A fitted model's guesses for real and hypothetical materials

Calculations on P4/mbm Nb3Si2(110) on C2/m AlNbO4(001) with ML-r2SCAN+rVV10 with HSE06 band edges (remark: this method failed a lab check) yield a ΦBn of 0.6 eV. Calculations on Ti2NbSi (P42/n) with ML-r2SCAN yield a ΔEf of -0.5 eV atom⁻¹. With ML-r2SCAN, we obtain for the Y-Ni-Sn compound Y3NiSn7 (No. 38) a K0 of 69 GPa. Calculations on Pt3W/a-ZrO2 with ML-r2SCAN (remark: a learned potential made the glass) yield an ideal work of separation with unrelaxed surfaces of 1.9 J/m^2.